| formula | space group | theory | heat of formation [eV per atom] |
|---|---|---|---|
| In6YPr3Ba6N14 | I-43m, No. 217 | ML-r²SCAN | -0.71 |
| Ir4Ga5In2Zn5Al2 | P4/mmm, No. 123 | ML-r²SCAN | -0.32 |
| Tl2BiOsO6 | P321 | ML-HSE06 | -0.91 |
| AuSn4InMnSr | C2, No. 5 | ML-r²SCAN | -0.24 |